Surrogate-model predictions

surrogate r²SCAN+rVV10 predicts that a film of hexagonal V2AlC (0001) on enargite-type Cu3PSe4 (010) (remark: this method failed a lab check: work of separation) has a work of separation of 3.03 J/m². surrogate r²SCAN+rVV10 gives P4/mmm TiAl(101) on I-4 Ti3Ge(101) a work of separation of 3.48 J/m². surrogate r²SCAN+rVV10 gives Pnma IrGe(011) on Pm-3m ScRh3(100) a work of separation of 3.54 J/m². surrogate r²SCAN+rVV10 gives RuAl(110) on ThO2(111) (fluorite structure) (remark: this method failed a lab check: a work of adhesion's change between two substrates) a work of separation of 1.27 J/m². surrogate r²SCAN+rVV10 gives Pnma NiSi(111) on Fm-3m Li2O(111) (remark: this method failed a lab check: work of separation) a work of separation of 1.31 J/m². surrogate r²SCAN+rVV10 predicts that Fd-3m LiGa(110) on Cmcm Fe3Al2Si4(010) has a work of separation of 2.12 J/m². surrogate r²SCAN+rVV10 gives a film of hexagonal Co (0001) on cubic BaNbO3 (111) a work of separation of 3.18 J/m². surrogate r²SCAN+rVV10 gives a film of tetragonal Ti5Si4 (101) on monoclinic HgCdO2 (11-1) (remark: this method failed a lab check: work of separation) a work of separation of 3.76 J/m². surrogate r²SCAN+rVV10 predicts that P63/mmc Tm(0001) on Fm-3m YB12(111) has a work of separation of 4.84 J/m². surrogate r²SCAN+rVV10 predicts that a film of trigonal Ta2C (01-11) on rhombohedral Al4C3 (0001) (remark: this method failed a lab check: work of separation) has a work of separation of 2.03 J/m². surrogate r²SCAN+rVV10 gives I4/m Nb5Te4(100) on Pm-3m SrTl(100) a work of separation of 0.87 J/m². surrogate r²SCAN+rVV10 predicts that a film of hexagonal ZrNi3 (0001) on orthorhombic Pd3S (110) has a work of separation of 3.4 J/m².